Estimates from a network trained on simulations (not simulated directly)

Mo3Cu2O8 (space group P63mc, No. 186) was studied in ML-r2SCANh, where its magnetic energy difference ΔE = E_other − EFM (lowest-energy other order) equals -5 meV per magnetic atom. RhMn5As3 (space group Amm2, No. 38) was studied in ML-r²SCAN, where its magnetic energy difference ΔE = E_other − EFM (lowest-energy other order) equals -41 meV per magnetic atom. VTaBa2O6 (space group I4/mmm, No. 139) was studied in ML-HSE06, where its magnetic energy difference ΔE = E_other − EFM (lowest-energy other order) equals -26 meV per magnetic atom. Within ML-r²SCAN, Mn4CoCu2Ir (space group Fm-3m) is found to have a magnetic energy difference ΔE = E_other − EFM (lowest-energy other order) of -13 meV per magnetic atom.